Estimates, from a fitted model

For each compound: ML-estimated lattice parameter a [Å]; ML-estimated melting point [kelvin]
B$_{0.25}$N$_{0.75}$ (R-3m): 6.17 627
K$_6$ZnO$_4$ (P4$_2$/nmc): 8.0 1045
Ru$_{2}$Ba$_{3}$ (P4$_{1}$32): 9.9 890
MnEuSF (P4/nmm): 3.95 1580
Gd$_{0.45}$Sc$_{0.55}$ (Fm-3m): 4.16 1477
CsK$_{0.06}$Pb$_{0.9}$F$_{2.94}$ (Pm-3m): 5.17 888
Ga2Mn2O7 (Fd-3m): 9.5 1629
KIr$_{0.9}$Au$_{0.1}$F$_{6}$ (R-3): 8.2 547